ML-DFT-r2SCAN predicts that YHf₂Ag₂P₂Rh in No. 139 has a −Re(ε)/Im(ε) at a wavelength of 633 nm of 0.02.